Estimated by a model fitted to DFT

Rh(110) [Fm3̄m]/CuAlS₂(101) [I4̄2d] stack
functional: ML-r²SCAN+rVV10
remark: this method failed a lab check: work of separation
work of separation: 2.29 J/m²

Hf₅Si₃(101̄0) [P6₃/mcm]/Ca₂SnO₄(101) [Pbam] stack
functional: ML-r²SCAN+rVV10
remark: this method failed a lab check: work of separation
work of separation: 2.34 J/m²